Machine-learning estimates, not calculations

Formula; Space group; Case; Theory; Result
diamond cubic Si; Fd-3m; complex of interstitial Li and the N_Si substitutional defect at nearest-neighbour separation; estimated HSE06; complex binding energy for total charge 0 1.23 eV
Si2N2O; Cmc21; In on Si's site next to Zn on Si's site; ML-predicted HSE06; energy lowering upon pairing, In_Si(-1) + Zn_Si(-1) → In_Si–Zn_Si(-2) -0.4 eV